Sr2MgPtSO4 (P-1)
functional: ML-HSE06
estimated band gap: 2.5 eV

RbH2VO3Se (P63mc)
functional: ML-HSE06
estimated band gap: 2.8 eV

La₂Ba₃B₆O₁₅ (Cc, #9)
functional: ML-HSE06 with spin-orbit coupling
estimated band gap: 6.4 eV

GaZr₄N₃ (P6₃/mmc, #194)
functional: ML-HSE06
estimated band gap: 0.0 eV

CuHgCr₄S₈ (F-43m, #216)
functional: ML-HSE06
estimated band gap: 0.0 eV

Na₂Sb₄O₇ (C2/c, #15)
functional: ML-HSE06
estimated band gap: 3.6 eV

Mg3Ga4Se9 (P-1)
functional: ML-HSE06
estimated band gap: 2.2 eV

Sr₃YFe₂Ta₂O₁₂ (P1, #1)
functional: ML-HSE06
estimated band gap: 1.2 eV

Pb₄Bi₂Se₇ (R-3m, #166)
functional: ML-HSE06
estimated band gap: 0.7 eV

MoOI₂Br₂ (C2/m, #12)
functional: ML-HSE06
estimated band gap: 0.5 eV

Ba₃La₈LiF₃₂ (P1, #1)
functional: ML-PBE0
estimated band gap: 2.8 eV

La₂Sc₃Te₅I₅ (P-1, #2)
functional: an ML model of an optimally tuned hybrid with spin-orbit coupling
estimated band gap: 2.0 eV

BaAs₂O₆ (P-31m, #162)
functional: ML-GW (G0W0@r2SCAN)
estimated band gap: 6.4 eV

Rb₆Sr₃NpTa₆O₂₄ (R-3, #148)
functional: ML-HSE06
estimated band gap: 3.9 eV

HgInAsSe (R3m, #160)
functional: ML-HSE06
estimated band gap: 0.1 eV

Sr₃CoSn₂Ru₈ (Pnma, #62)
functional: ML-HSE06
estimated band gap: 0.0 eV

Rb₅AcBi₄Te₁₀ (C2/m, #12)
functional: ML-HSE06
estimated band gap: 1.9 eV

YTi₄As₂RuO₉ (C222, #21)
functional: ML-HSE06
estimated band gap: 0.2 eV

ordered Mg₀.₂₅Zn₀.₇₅F₂ (P6₃/mmc, #194)
functional: ML-HSE06
estimated band gap: 6.5 eV

LiAlGe2N4 (I-42m)
functional: ML-HSE06
estimated band gap: 4.0 eV

BaNi₇Ti₈O₂₄ (I-4m2, #119)
functional: ML-HSE06
estimated band gap: 3.6 eV

CoMnSe₄ (P2₁/c, #14)
functional: ML-HSE06
estimated band gap: 0.0 eV

Ca9(HTe)(OH)17 (Cm)
functional: ML-HSE06
estimated band gap: 4.3 eV

BaScCuTe2S (Cmcm)
functional: ML-HSE06
estimated band gap: 1.0 eV